Estimated by a model fitted to DFT

[estimated r²SCAN+rVV10] Ba(110)/LaScO3(100) (remark: this method failed a lab check: a work of adhesion's change between two substrates): work of separation = 0.84 J/m²